Estimated by a model fitted to DFT

a tetragonal TiAl3(112)/orthorhombic NaAlF4(010) stack was studied in ML-estimated r2SCAN+rVV10 (remark: this method failed a lab check: work of separation), where its separation work equals 0.25 J m⁻².
a tetragonal Y2BiO2(101)/orthorhombic Ge2ON2(110) stack was studied in ML-estimated r2SCAN+rVV10 (remark: this method failed a lab check: work of separation), where its separation work equals 2.01 J m⁻².